Predictions of a model fitted to DFT for known or invented materials.

Calculations on CaY₃TeSe₃ (#123) with ML-PBEsol yield an electron-phonon resistivity at 300 K of 32.3 μΩ·cm. Calculations on PtB₂ (#166) with ML-r2SCAN yield an electron-phonon resistivity at 300 K of 15.4 μΩ·cm. Calculations on Lu2In3 (Cmcm) with ML-r2SCAN yield an electron-phonon resistivity at 300 K of 33.3 μΩ·cm. Calculations on Ti₄GaN₂ (#63) with ML-r2SCAN yield an electron-phonon resistivity at 300 K of 34.1 μΩ·cm. Calculations on Nb₁₂Si₂BPd₂C₂ (#38) with ML-r2SCAN yield an electron-phonon resistivity at 300 K of 117 μΩ·cm. With ML-r2SCAN, we obtain for Sr₇Pt₃ (#186) an electron-phonon resistivity at 300 K of 67 μΩ·cm. Calculations on Sb13Ir2S12 (P-43m) with ML-r2SCAN yield an electron-phonon resistivity at 300 K of 213 μΩ·cm. With ML-r2SCAN, we obtain for Sr₃Al₁₃In₉Ag₂Pt₃ (#164) an electron-phonon resistivity at 300 K of 20.1 μΩ·cm. Calculations on YCo2Zn9 (I41/amd) with ML-r2SCAN yield an electron-phonon resistivity at 300 K of 56 μΩ·cm. With ML-r2SCAN, we obtain for MnAl₅ (#189) an electron-phonon resistivity at 300 K of 23.5 μΩ·cm. Calculations on Rh2ScS4 (C2/m) with ML-PBEsol yield an electron-phonon resistivity at 300 K of 111 μΩ·cm. Calculations on La₃Dy₂Zn₁₇GePb₂ (#224) with ML-PBEsol yield an electron-phonon resistivity at 300 K of 54 μΩ·cm.